Estimated by a model fitted to DFT

compound  method  remark  work of separation W_sep [J/m2]
Pm-3m LuPd(111) on P4_2/nmc HfO2(001)  ML-estimated r2SCAN+rVV10  this method failed a lab check: work of separation  1.68